{"compound": "MoSeO4", "space_group": "P1", "method": "ML-r²SCAN+rVV10", "formation energy per atom [eV atom⁻¹]": -1.5}
{"compound": "C34H28N6O2", "space_group": "P-1", "system": "(-221) surface", "method": "ML-r²SCAN+rVV10", "valence band maximum below the vacuum level [eV]": 5.3}